Estimates from a network trained on simulations (not calculations).

ML-HSE06 gives As_i in tetragonal ordered InAs0.5P0.5 [P-4m2, #115] (remark: further charges may be stable) a transition level above valence band (+1/0) of 0.8 eV.
ML-r²SCAN+rVV10 predicts that amorphous Al75Sc15Si10 oxide (remark: a learned potential made the glass) has a Young's modulus of 141 GPa.
ML-HSE06 gives monoclinic Gd3(BO3)2F3 [C2/c, #15] an electronic permittivity of 3.1.
ML-r²SCAN with HSE06 band edges gives Li on Ca's site in Ca2LaNbO6 [R3] (in the growth that favours it most) (remark: further charges may be stable) a formation energy with Fermi level in mid gap of 0.1 eV.
ML-r2SCAN predicts that a solid solution of chlorine in aluminum at a temperature of 800 K has a free energy of segregation to grain boundaries of -1.4 eV.
an ML model of a dielectric-dependent hybrid + spin-orbit coupling predicts that the junction between β-Al0.75In0.25GaO3 and β-Al0.75Ga1.25O3 grown on β-Al1.5In0.5O3(001) (remark: this method failed a lab check) has an electron barrier from the first layer into the second of 0.2 eV.
ML-r²SCAN+U and HSE06 predicts that trigonal CaCr(PO4)2 [P-3, #147] has an electronic permittivity of 3.8.
ML-r²SCAN+rVV10 with HSE06 band edges predicts that MoSe2 monolayer/1T-TaS2 (remark: this method failed a lab check) has an electron barrier of 1.3 eV.